Approximate values: calculated results with some random noise added.

Checked the approximate r²SCAN (VASP, relaxed, k points: 3) segregation energy E_seg from the bulk for wide sample 1 of the contact of amorphous Ti0.50Si0.50 on silicon with Si replaced by As at plane 5, site 1 (4 Si neighbours) and got -0.40 eV.
The entry for the crystalline Ti3HfC4–a-HfO2 interface, interfacial oxygen 4.5 nm⁻² (remark: a learned potential made the glass; doubtful) records the approximate r²SCAN with HSE06 band edges p-type Schottky barrier as about 4.73 eV.
Approximate r²SCAN+rVV10 with HSE06 band edges | the Aem2 Bi2TeO5 (100)/F-43m beryllium telluride (110) heterointerface | barrier height for holes going from Bi2TeO5 to BeTe | about -2.86 eV
Approximate hybrid DFT (HSE06) | the S–vacancy pair moving on the O sublattice in yttrium aluminum garnet (Y3Al5O12) (Ia-3d, garnet, net charge 0) (remark: At the highest saddle the closed shell isn't the lowest electronic state) | maximum E_saddle among steps that move the dopant | 2.8 eV
The approximate hybrid DFT (HSE06) value of the metastable (0/−1) CTL above the VBM for the complex formed by N at an interstitial site and C-site S (N_i–S_C) in 4H-carborundum is 2.91 eV.
Approximate r²SCAN+rVV10 with HSE06 band edges barrier height for electrons going from PdS2 to LaOBr for LaOBr on PdS2: about 2.1 eV.
Our approximate HSE06 (Ansatz, unrelaxed) estimate of the electron SBH shift for the Ga-doped a-Ti0.50(Si,Ge)0.50/Si0.5Ge0.5 contact (sample 4, dopant on Ge site 3 of the film, next to 4 Ti, 2 Ge and 1 Si) is 0.0 eV.
The predicted lowest energy found relative to the nearest-neighbour configuration for defects 4.35 Å apart in charge state 0 for F on O's site next to Mg on Al's site in rhombohedral LaAlO3 (R-3c), using approximate DFT (r2SCAN), is about 0.14 eV.
Modelling the complex formed by a vacant O site and O-site N (Vac_O–N_O) in cubic indium sesquioxide with approximate DFT (r2SCAN), one finds that the lowest energy found relative to the nearest-neighbour configuration for defects 4.54 Å apart in charge state +1 is about 0.73 eV.
The approximate r²SCAN+rVV10 with HSE06 band edges result for the n-type Schottky barrier of C2/m Ni3Sn4(20-1) on I-42d CaGeN2(110) (remark: this method failed a lab check: a barrier's change between two metals on one substrate) is 2.49 eV.
For a film of titanium trialuminide on diamond (110) (remark: this method failed its lab check), the approximate r²SCAN with HSE06 band edges p-type Schottky barrier is 1.03 eV.
Approximate hybrid DFT (HSE06) puts the migration barrier in the (0 0 1) plane for Cr_i diffusion in beryllia (BeO) (P63mc, wurtzite, triply positive, unpaired electrons: 3) at about 1.91 eV.
We report the approximate hybrid DFT (HSE06) energy on the substitutional site in the first atomic layer of Ge relative to the main interface site for Tl in place of Ge at the interface of GaAs on Ge(001) (1.55×10¹⁴ per cm²) as about -0.04 eV.
Approximate hybrid DFT (HSE06) puts the binding energy Eb for neutral defects (energy cost of separating the pair) for the complex formed by the O self-interstitial and Hf-site Ta (O_i–Ta_Hf) in hafnium zirconate (HfZrO4) (Pc, chemically ordered alloy) (remark: the host may rearrange around Ta_Hf–O_i(0)) at 1.65 eV.
Here the migration energy (Em) for three-dimensional transport for Au_i diffusion in zinc telluride (ZnTe) (singly positive) (remark: The lowest form's or the saddle's largest moves, in the smaller cell and then in HSE06, add up to over 0.8 Å, so HSE06's value is less sure) is given by approximate DFT (r2SCAN) as 0.73 eV.
